Neural-network predictions for materials that may not exist (not first-principles results).

With ML-GGA-PBEsol, we obtain for Au2BiTb5 (space group I4/mcm) an energy of formation of -0.74 eV/atom.